Surrogate-model predictions

| Crystal | Method | Remark | Work of separation [J/m²] |
|---|---|---|---|
| cubic YB6(111)/tetragonal NbP(101) interface | ML-estimated r2SCAN+rVV10 | - | 2.05 |
| trigonal Co2AlSi2(0001)/hexagonal NbSi2(10-11) interface | ML-estimated r2SCAN+rVV10 | - | 3.17 |
| hexagonal AuSn(0001)/cubic LaZn(110) interface | ML-estimated r2SCAN+rVV10 | - | 2.64 |
| Pnma MoGe2(101) on P-62m TaN(10-11) | ML-estimated r2SCAN+rVV10 | - | 2.78 |
| orthorhombic SrRuO3(010)/tetragonal NbAs(001) interface | ML-estimated r2SCAN+rVV10 | - | 4.58 |
| tetragonal MoO2(001)/tetragonal LiOH(001) interface | ML-estimated r2SCAN+rVV10 | this method failed a lab check: work of separation | 1.61 |
| B2 TbMg(110)/tetragonal AuI(001) interface | ML-estimated r2SCAN+rVV10 | this method failed a lab check: work of separation | 1.56 |
| Fd-3m TiW(100) [bcc (100)] on Fm-3m Pt(110) | ML-estimated r2SCAN+rVV10 | - | 6.04 |
| pyrochlore Bi2Ru2O7(111)/cubic SrCl2(111) interface | ML-estimated r2SCAN+rVV10 | this method failed a lab check: work of separation | 0.4 |
| P63/mmc Mg(10-11) on Fd-3m LaPt2(100) | ML-estimated r2SCAN+rVV10 | - | 2.26 |
| hexagonal Sr(10-10)/monoclinic Nb6C5(110) interface | ML-estimated r2SCAN+rVV10 | - | 2.16 |
| cubic NiAl(110)/sulvanite-type Cu3TaTe4(100) interface | ML-estimated r2SCAN+rVV10 | this method failed a lab check: work of separation | 0.93 |
| tetragonal K2HgO2(110)/CdSb-type ZnAs(001) interface | ML-estimated r2SCAN+rVV10 | - | 0.66 |
| rhombohedral PtTe(0001)/tetragonal Y2BiO2(101) interface | ML-estimated r2SCAN+rVV10 | - | 0.89 |
| R-3c Zr3O(11-23) on Fm-3m Al(110) | ML-estimated r2SCAN+rVV10 | - | 2.87 |
| cubic ZrMo2(110)/tetragonal TiAl(001) interface | ML-estimated r2SCAN+rVV10 | - | 4.44 |